1. calcium monouranate in Pbcm: ML-DFT (r2SCAN) (remark: without LO-TO splitting) highest zone-center phonon 787 cm⁻¹
2. S-Ga-Sb-Ge glass (17 at.% Ga, 7 at.% Sb and 4 at.% Ge, balance S): ML-hybrid DFT (HSE06) (remark: a learned potential made the glass) estimated gap without tail states 2.22 eV